crystal, space group, system, theory, remark, result
Ba2Zr7O16, R-3, Cr on Zr's site, ML-r2SCAN with HSE06 band edges, further charges may be stable, transition level above valence band (0/-1) 2.4 eV
tetragonal Ta4O5, I4/m, -, ML-r²SCAN, -, resistivity at 300 K 51 μΩ cm
orthorhombic Zr3Pt3In2Bi, Imm2, "neutral indium monovacancy, In-rich conditions", ML-r²SCAN, -, formation energy 3.0 eV
glassy Si13In6S81, -, -, ML-r2SCAN+D3, a learned potential made the glass, predicted gap without tail states 2.2 eV
orthorhombic TaRuRhIr, Pmmm, -, ML-r²SCAN, -, predicted band gap 0.0 eV
ReMo electrode on a-ZrO2, -, -, ML-r²SCAN, a learned potential made the glass; this method failed a lab check, effective work function 4.1 eV
monoclinic V(SO3)2, P21/c, -, ML-r2SCAN+U, without LO-TO splitting, highest zone-center phonon frequency 1090 cm⁻¹
Ag2SeO3, P21/c, "I on O's site, in the growth that favours it most", ML-r2SCAN with HSE06 band edges, further charges may be stable, formation energy with Fermi level in mid gap 2.1 eV
trigonal Y2Hf9Al6Tc2N19(11-20) slab, P3m1, -, ML-r²SCAN, -, work function 3.4 eV
titanium electrode on a-SiO2, -, -, ML-r²SCAN, a learned potential made the glass, unrelaxed work of separation 3.5 J/m²
nickel (100) contact to WSi2N4 monolayer, -, -, ML-r2SCAN+rVV10, -, unrelaxed work of separation 0.8 J/m²
tetragonal CaIn4Ge2(201) slab, P42/mnm, -, ML-r2SCAN+rVV10, -, work function 4.0 eV